Compound & Space group & Functional & Result \\
\hline
Ca2AuAl3 & R-3m, no. 166 & ML-r²SCAN & reflectivity (633 nm) 69 % \\
BaAsO2F & Cmcm, no. 63 & ML-r2SCAN shifted to the HSE06 gap & index of refraction at 589 nm 1.8 \\